Values estimated by a neural network (not calculations):

amorphous Al60Ca25Si15 oxide
functional: ML-r2SCAN+rVV10
remark: a learned potential made the glass
mass density ρ_m: 2.89 g/cc

amorphous As22Sb35Si16Te21Se6
functional: ML-r2SCAN+D3
remark: a learned potential made the glass
predicted E_gap (excl. tail states): 1.11 eV